Compound, Symmetry, Method, B/G ratio
ScLu3Y4B8O24, "C2, no. 5", ML-DFT-r2SCAN, 2.4
MoGa6Al2La2BaCs3, "I4mm, no. 107", ML-DFT-r2SCAN, 1.6
Ir5GaB2, Immm, ML-DFT-r2SCAN, 2.7
ordered Sr3Sb0.5P1.5, "R3m, no. 160", ML-r2SCAN+rVV10, 2.2
InZn3Zr2, "Pm, no. 6", ML-DFT-r2SCAN, 1.7
Pt5CuIn5Ti4Sc4, "Pm, no. 6", ML-DFT-r2SCAN, 2.3
Au7CaLa2B2, "R-3m, no. 166", ML-DFT-r2SCAN, 3.3
NbN2, "P21/c, no. 14", ML-DFT-r2SCAN, 1.7
Sc3AsP2, "P-3m1, no. 164", ML-DFT-r2SCAN, 1.5
VIn2BiO6, "R3, no. 146", ML-r2SCAN+U, 2.9
Cr6Ga5Se, C2/m, ML-DFT-r2SCAN, 1.5
Er4La5Sb5P2, "I4/mmm, no. 139", ML-r2SCAN+rVV10, 1.8